Estimates for ideal, clean interfaces

When hexagonal TiSe(10-10) grown on orthorhombic Ba2ZnAs2(010) is calculated with ML-predicted r2SCAN+rVV10 (remark: this method failed a lab check: work of separation), the ideal work of separation is 0.52 J m⁻².